# Approximate values from a learned model for real and hypothetical materials (not first-principles results)

When La3Cu4Zn7 [C2/m] is calculated with ML-DFT (r2SCAN), the lowest plasma frequency is 2.76 eV.
We ran ML-DFT (r2SCAN) on Ta2GeB6 [P6/mmm] and found that its lowest plasma frequency is 6.13 eV.
When LaAgSiN [P4/nmm] is calculated with ML-DFT (r2SCAN), the lowest plasma frequency is 2.69 eV.
When Sc2CuNi2Au [Ima2] is calculated with ML-DFT (r2SCAN), the lowest plasma frequency is 2.97 eV.
We ran ML-DFT (r2SCAN) on PrAuSn [P63mc] and found that its lowest plasma frequency is 0.87 eV.
We ran ML-DFT (r2SCAN) on Mo2ZrPt [Pmm2] and found that its lowest plasma frequency is 3.97 eV.
We ran ML-DFT (r2SCAN) on ScPd8Rh2 [C2/m] and found that its lowest plasma frequency is 3.19 eV.
We ran ML-DFT (r2SCAN) on CrCa5Bi [P4/mmm] and found that its lowest plasma frequency is 1.42 eV.
When Ni2Sn4Ir12C3O3 [P1] is calculated with ML-DFT (r2SCAN), the lowest plasma frequency is 1.11 eV.
We ran ML-DFT (r2SCAN) on Nb2Ta4In3C3 [C2/c] and found that its lowest plasma frequency is 2.82 eV.
We ran ML-DFT (r2SCAN) on La4TiZn2Ag2Ir [R-3m] and found that its lowest plasma frequency is 2.14 eV.
We ran ML-DFT (r2SCAN) on NiCoAl2 [P4/mmm] and found that its lowest plasma frequency is 5.57 eV.
We ran ML-DFT (r2SCAN) on Sc15Ti3Ni18Pt [Cmcm] and found that its lowest plasma frequency is 3.35 eV.
When neptunium disilicide [I41/amd] is calculated with ML-DFT (r2SCAN), the lowest plasma frequency is 2.55 eV.
We ran ML-DFT (r2SCAN) on Cu5ZnGa2 [P4/mmm] and found that its lowest plasma frequency is 8.44 eV.
We ran ML-DFT (r2SCAN) on Mn3Ni [R3m] and found that its lowest plasma frequency is 2.42 eV.